Surrogate-model predictions

Compound; Functional; Remark; Work of separation [J/m2]
Hf3Ge(100) covered by TaGe2(10-11); ML-r2SCAN+rVV10; -; 3.96
ThTe(110) covered by LaRh2(110); ML-r2SCAN+rVV10; -; 3.2
Na2PtO2(001) covered by TaNi2(112); ML-r2SCAN+rVV10; this method failed a lab check: work of separation; 2.31
HfSiS(001) covered by HfSi(210); ML-r2SCAN+rVV10; -; 1.04
Zn(10-10) covered by Cr5B3(001); ML-r2SCAN+rVV10; -; 3.93
AgGaSe2(110) covered by LaAsTe(001); ML-r2SCAN+rVV10; -; 0.64
Th2N2Te(101) covered by CoGa(110); ML-r2SCAN+rVV10; this method failed a lab check: work of separation; 1.2
BaSnF6(10-10) covered by Mo3Ge(100); ML-r2SCAN+rVV10; this method failed a lab check: work of separation; 0.71
ilmenite-type CaSnO3(10-14) covered by LaRhO3(100); ML-r2SCAN+rVV10; -; 2.23
ThN(110) covered by Li(110); ML-r2SCAN+rVV10; -; 1.53
Ni3S2(10-11) covered by TaC(100); ML-r2SCAN+rVV10; -; 1.53
NaTlO2(10-14) covered by RbHgF3(100); ML-r2SCAN+rVV10; -; 1.12
La4Ti3O12(10-14) covered by PrPt2(100); ML-r2SCAN+rVV10; this method failed a lab check: work of separation; 2.29
VFeSb(100) covered by WSi2(001); ML-r2SCAN+rVV10; this method failed a lab check: work of separation; 3.2
Ag2O(110) covered by MgV2O6(001); ML-r2SCAN+rVV10; -; 0.65
ScGe(111) covered by Ti2AlC(0001); ML-r2SCAN+rVV10; -; 3.32